According to ML-r²SCAN with HSE06 band edges, the interface between Pt$_5$Ga$_3$ and Ga$_2$AsSb(001) (remark: this method failed a lab check) has an n-type Schottky barrier of 0.2 eV.
At the ML-r²SCAN level, glassy 30.5Ta$_2$O$_5$-44SiO$_2$-11.3La$_2$O$_3$-14.2TiO$_2$ (mol%) (remark: a learned potential made the glass) shows an estimated band gap E$_g$ including band-tail states of 3.5 eV.
At the ML-r²SCAN level, amorphous Ni69Ga16W15 oxide (remark: a learned potential made the glass) shows a static dielectric constant ε$_0$ of 12.
According to ML-r²SCAN, a (20-1)-oriented surface of monoclinic Zr$_2$Ti$_3$Al$_6$Co$_4$ [C2/m] has an electron work function of 4.0 eV.
According to ML-r²SCAN+rVV10, the GaSiS bilayer (remark: this method failed a lab check) has a W$_{sep}$ of 0.25 J m⁻².
At the ML-r²SCAN level, glassy Te$_{0.49}$Al$_{0.2}$Sr$_{0.16}$P$_{0.15}$O$_{0.674}$N$_{0.76}$ (remark: a learned potential made the glass) shows a static dielectric constant ε$_0$ of 15.
At the ML-HSE06+SOC level, the interface of InAlN (18.75% In) with AlGaN (50% Al) on a (0001) AlN substrate (remark: this method failed a lab check) shows a band offset VBM(In$_{0.1875}$Al$_{0.8125}$N) − VBM(Al$_{0.5}$Ga$_{0.5}$N) of 0.1 eV.
According to ML-HSE, hexagonal Ba$_3$Y$_4$O$_9$ [P6$_3$/m] has an estimated E$_{gap}$ of 4.9 eV.